Estimates from a network trained on simulations for materials that may not exist.

Mo3Cu in Pm-3n, (100) surface / an ML model of the study of adsorption in HSE06+D4 (starting from r²SCAN's structures) / adsorption energy of O by HSE06+D4 -1.94 eV
Hf-Mo-Fe compound HfMoFe6 in Pmm2, (001) face / an ML model of the study of adsorption in HSE06 (starting from r²SCAN+rVV10's structures) / adsorption energy of CO by HSE06 -2.17 eV
Mo2Ga2N in P63/mmc, (0001) surface / an ML model of the study of adsorption in HSE06+D4 (starting from r²SCAN's structures) / adsorption energy of C by HSE06+D4 2.59 eV
FeO5Se2 in Cmcm, (100) face / ML-r²SCAN / adsorption energy of NH3 by r2SCAN -0.86 eV
La-Sc-Ir compound LaScIr in Pnma, (110) face / ML-r²SCAN / adsorption energy of O by r2SCAN -3.12 eV
tantalum digermanide in P6422, (0001) face / ML-BEEF-vdW, on RPBE's structures / adsorption energy of H by BEEF-vdW -0.10 eV
Ta-V compound TaV in Cmmm, (010) face / ML-BEEF-vdW, on RPBE's structures / adsorption energy of O by BEEF-vdW -2.68 eV
Pb4VO5(BO3) in Ama2, (031) surface / an ML model of the study of adsorption in HSE06 (starting from r²SCAN's structures) / adsorption energy of OH by HSE06 1.68 eV
AsGeMgSb in I212121, (102) face / an ML model of the study of adsorption in HSE06+D4 (starting from r²SCAN's structures) / adsorption energy of O by HSE06+D4 -0.22 eV
Co-Ba-Pd compound Co9BaPd3 in C2/m, (001) face / ML-RPBE / adsorption energy of H by RPBE -0.22 eV
Cu2LiPSe4 in I-42m, (001) face / an ML model of the study of adsorption in HSE06+D4 (starting from r²SCAN's structures) / adsorption energy of H by HSE06+D4 0.72 eV
C9GeHf6InMo6Ni4 in C2/m, (100) face / ML-BEEF-vdW, on RPBE's structures / adsorption energy of O by BEEF-vdW -0.61 eV
dinickel silicide in P4/nmm, (001) face / ML-r²SCAN / adsorption energy of Cl by r2SCAN -1.34 eV
Ca-La-Y compound CaLa5Y6 in C2/m, (20-3) face / ML-RPBE / adsorption energy of CO by RPBE -2.57 eV
Zr-Nb-Sn compound ZrNbSn in I4/mmm, (105) face / ML-r²SCAN / adsorption energy of H by r2SCAN -1.27 eV
Sc8SnO14 in C2/m, (100) surface / ML-RPBE / adsorption energy of N by RPBE 2.63 eV